# Neural-network predictions for real and hypothetical materials

When amorphous Co85Ni10P5 is calculated with ML-DFT (r2SCAN) (remark: a learned potential made the glass; the modulus is about 15% above a fully relaxed glass's), the Young's modulus of elasticity is 153 GPa.

When amorphous silicon strontium aluminum oxide (Sr/(Si+Sr+Al) = 0.32, Al/(Si+Sr+Al) = 0.27) is calculated with ML-r2SCAN+rVV10 (remark: a learned potential made the glass), the Young's modulus of elasticity is 70 GPa.

We ran ML-r2SCAN+rVV10 on amorphous Si6In67Se27 (remark: a learned potential made the glass) and found that its Young's modulus of elasticity is 37.7 GPa.

When amorphous Ge85Ni15 oxide is calculated with ML-r2SCAN+rVV10 (remark: a learned potential made the glass), the Young's modulus of elasticity is 46.5 GPa.

When amorphous aluminum hafnium niobium oxide (Hf/(Al+Hf+Nb) = 0.33, Nb/(Al+Hf+Nb) = 0.27) is calculated with ML-r2SCAN+rVV10 (remark: a learned potential made the glass), the Young's modulus of elasticity is 128 GPa.

When amorphous Ti–Y–Zr (81 at.% Ti, 11 at.% Y and 8 at.% Zr) is calculated with ML-DFT (r2SCAN) (remark: a learned potential made the glass; the modulus is about 15% above a fully relaxed glass's), the Young's modulus of elasticity is 71 GPa.

When amorphous Ge–Se (35 at.% Ge and 65 at.% Se) is calculated with ML-r2SCAN+rVV10 (remark: a learned potential made the glass), the Young's modulus of elasticity is 17.0 GPa.

When amorphous Zr-Ge-O (cation ratio Zr:Ge = 78:22) is calculated with ML-r2SCAN+rVV10 (remark: a learned potential made the glass), the Young's modulus of elasticity is 124 GPa.

When amorphous Zr66Ti18La16 oxide is calculated with ML-r2SCAN+rVV10 (remark: a learned potential made the glass), the Young's modulus of elasticity is 125 GPa.

We ran ML-r2SCAN+rVV10 on amorphous zinc indium germanium tantalum oxide (In/(Zn+In+Ge+Ta) = 0.34, Ge/(Zn+In+Ge+Ta) = 0.12, Ta/(Zn+In+Ge+Ta) = 0.07) (remark: a learned potential made the glass) and found that its Young's modulus of elasticity is 97 GPa.

We ran ML-r2SCAN+rVV10 on amorphous Ge–Te–S (6 at.% Ge, 42 at.% Te and 52 at.% S) (remark: a learned potential made the glass) and found that its Young's modulus of elasticity is 16.2 GPa.

We ran ML-r2SCAN+rVV10 on amorphous Fe59Ta41 oxynitride with 45% N (remark: a learned potential made the glass) and found that its Young's modulus of elasticity is 122 GPa.